At the ML-DFT (r2SCAN) level, Sc2InGa7Pt6Au [P3, trigonal] shows a Drude plasma energy ħΩ_p of 3.74 eV. According to ML-r2SCAN+rVV10, Al(111) on ZrO2(−111) (baddeleyite structure) (remark: this method failed a lab check) has an ideal work of separation (W_sep) of 1.10 J m⁻². At the ML-hybrid DFT (HSE06) level, C38H30Ge2O2Pt [P-1, triclinic] shows an estimated bandgap of 3.22 eV. According to ML-DFT (r2SCAN), MoPb on SiO2 (remark: a learned potential made the glass; this method failed a lab check) has an effective work function of the metal on the dielectric of 4.01 eV. At the ML-hybrid DFT (HSE06) level, a Cr dopant on an Y site in YWN3 [P2_1/m, monoclinic] (remark: further charges may be stable) shows a trap level E_t − E_v (0/-1) of 1.81 eV. According to ML-hybrid DFT (HSE06), a neutral O monovacancy in Ag2CaGeO4 [Pc, monoclinic] (at the O-rich extreme) has a defect formation enthalpy ΔH_f of 2.88 eV. According to ML-DFT (r2SCAN), the Rb2Cu2TiS4 (100) surface [P4_2/mcm, tetragonal] (from the bulk band edges) has an E_vac − E_VBM of 3.84 eV. At the ML-r2SCAN+D4 level, CuCd2ZnS4 [I-42m] shows a G of 18.0 GPa. At the ML-vdW-DF-cx level, SmS [P-3m1, trigonal] shows a formation energy from the elements of -2.20 eV/atom. At the ML-r2SCAN+rVV10 level, BaSnI3O2F [P-1, triclinic] shows an estimated bandgap of 0.99 eV. At the ML-r2SCAN+rVV10 level, the Th3Al13Au3 (100) surface [Pm-3n, cubic] shows a surface energy of 1.37 J m⁻². At the ML-r2SCAN and r2SCAN+rVV10 level, Rb6Sn6Bi4O15 [P21/c] shows a high-frequency relative permittivity of 4.34.